Machine-learning estimates, not calculations

- Sc3InN(111) [Pm-3m]/vanadium pentoxide (001) [P2_1/m]: ML-r2SCAN+rVV10 (remark: this method failed a lab check: work of separation) work per unit area to separate the interface into two free surfaces 3.92 J m⁻²
- magnesium hydride (110) [P4_2/mnm]/silver thioarsenite (11-20) [R3c]: ML-r2SCAN+rVV10 work per unit area to separate the interface into two free surfaces 0.96 J m⁻²
- cobalt(0001) [P6_3/mmc]/BaAgP(0001) [P6_3/mmc]: ML-r2SCAN+rVV10 (remark: this method failed a lab check: work of separation) work per unit area to separate the interface into two free surfaces 0.86 J m⁻²
- tantalum phosphide (103) [I4_1md]/niobium pentoxide (111) [C2/c]: ML-r2SCAN+rVV10 (remark: this method failed a lab check: work of separation) work per unit area to separate the interface into two free surfaces 1.22 J m⁻²
- P6/mmm SrAg5(0001) on R-3m Ba3P2O8(0001): ML-r2SCAN+rVV10 (remark: this method failed a lab check: work of separation) work per unit area to separate the interface into two free surfaces 0.65 J m⁻²
- Fm-3m HfN(100) on F-43m ScNiBi(110): ML-r2SCAN+rVV10 (remark: this method failed a lab check: work of separation) work per unit area to separate the interface into two free surfaces 1.73 J m⁻²
- zirconia(100) (polar orthorhombic hafnia structure) covered by lithium(110): ML-r2SCAN+rVV10 (remark: this method failed a lab check: a work of adhesion's change between two substrates) reversible work per unit area to separate the interface into two free surfaces 1.57 J m⁻²
- scandium monoselenide (100) [Fm-3m]/diiridium phosphide (111) [Fm-3m]: ML-r2SCAN+rVV10 work per unit area to separate the interface into two free surfaces 2.45 J m⁻²
- Pt3Si(110) [C2/m]/KAgO(101) [I4/mmm]: ML-r2SCAN+rVV10 (remark: this method failed a lab check: work of separation) work per unit area to separate the interface into two free surfaces 1.13 J m⁻²
- silver indium oxide (01-12) [R-3m]/boron phosphide (100) [F-43m]: ML-r2SCAN+rVV10 work per unit area to separate the interface into two free surfaces 2.69 J m⁻²
- Pm-3m ScPt(110) on Fm-3m NdSe(100): ML-r2SCAN+rVV10 work per unit area to separate the interface into two free surfaces 1.41 J m⁻²
- TaRu(110) [P4/mmm]/gallium arsenide (110) [F-43m]: ML-r2SCAN+rVV10 (remark: this method failed a lab check: work of separation) work per unit area to separate the interface into two free surfaces 2.6 J m⁻²
- ruthenium dioxide (110) [P4_2/mnm]/Cu2HgSiTe4(001) [I-42m]: ML-r2SCAN+rVV10 (remark: this method failed a lab check: work of separation) work per unit area to separate the interface into two free surfaces 0.83 J m⁻²
- RbSmS2(0001) [R-3m]/CsS(101) [Immm]: ML-r2SCAN+rVV10 work per unit area to separate the interface into two free surfaces 0.49 J m⁻²
- NiMnSb(111) [F-43m]/barium hexafluorotitanate (11-20) [R-3m]: ML-r2SCAN+rVV10 (remark: this method failed a lab check: work of separation) work per unit area to separate the interface into two free surfaces 0.97 J m⁻²
- cobalt disilicide (110) [Fm-3m]/yttrium disilicide (10-10) [P6/mmm]: ML-r2SCAN+rVV10 work per unit area to separate the interface into two free surfaces 2.22 J m⁻²
- I-42d CuGaSe2(110) on Amm2 KNbO3(010): ML-r2SCAN+rVV10 work per unit area to separate the interface into two free surfaces 0.88 J m⁻²
- NbRu(110) [P4/mmm]/zirconium silicon sulfide (001) [P4/nmm]: ML-r2SCAN+rVV10 work per unit area to separate the interface into two free surfaces 2.36 J m⁻²
- Fm-3m Co2MnSn(111) on Pnma ThS2(001): ML-r2SCAN+rVV10 (remark: this method failed a lab check: work of separation) work per unit area to separate the interface into two free surfaces 2.54 J m⁻²
- rubidium hexachloroplatinate (100) [Fm-3m]/indium oxide (100) [Ia-3]: ML-r2SCAN+rVV10 work per unit area to separate the interface into two free surfaces 0.42 J m⁻²
- AuSn4(110) [Ccce]/Ba2NF(01-12) [R-3m]: ML-r2SCAN+rVV10 (remark: this method failed a lab check: work of separation) work per unit area to separate the interface into two free surfaces 1.38 J m⁻²
- TiAlN2(001) [P4/mmm] [rock salt (100)]/strontium zirconate (010) [Pnma]: ML-r2SCAN+rVV10 (remark: this method failed a lab check: work of separation) work per unit area to separate the interface into two free surfaces 2.75 J m⁻²
- P63/mmc Os(0001) on I4/mmm MoSi2(110): ML-r2SCAN+rVV10 work per unit area to separate the interface into two free surfaces 5.1 J m⁻²
- CaPtO3(010) [Cmcm]/yttrium oxyfluoride (0001) [R-3m]: ML-r2SCAN+rVV10 work per unit area to separate the interface into two free surfaces 0.85 J m⁻²